Estimated by a model fitted to DFT

estimated r²SCAN+rVV10 run on cubic Al(110)/cubic Si(111) (remark: this method failed a lab check: work of separation) finished: interface separation energy = 2.15 J/m2